Properties predicted by machine learning for real and hypothetical materials (not simulated directly)

With ML-r2SCAN, we obtain for the (0001) facet of lanthanum scandium oxide La3ScO6 (space group R-3, rhombohedral) a surface energy per unit area of 1.00 J/m^2.

Calculations on the Na5AgSbP (100) surface (space group I-4m2, tetragonal) with ML-r2SCAN+rVV10 yield a surface energy per unit area of 0.45 J/m^2.